Values estimated by a neural network for possibly hypothetical materials (not simulated directly)

crystal, theory, remark, conduction-band offset ΔE_c (barrier for electrons) [eV]
amorphous Mg1O0.86N0.1 on monolayer MoS2, ML-r2SCAN with hybrid band edges, a learned potential made the glass; this method failed a lab check, 2.45
amorphous Al0.5Ge0.5O1.5N0.17 on monolayer WSe2, ML-r2SCAN with hybrid band edges, a learned potential made the glass; this method failed a lab check, 0.21